| Crystal | Space group | System | Functional | Result |
|---|---|---|---|---|
| La₂Cu₂Se₃S | P2₁ | evaluated at temperature T = 300 K | ML-r2SCAN+rVV10 | lattice thermal conductivity at a grain size of 100 nm 0.78 W/m·K |
| La₄Zn₃ | R3̄ | - | ML-r2SCAN | C13 26 GPa |